Machine-learning estimates for possibly hypothetical materials.

Crystal; Theory; Remark; Elastic modulus [GPa]
amorphous Zn69In23Al8 oxide; ML-r2SCAN+rVV10; a learned potential made the glass; 97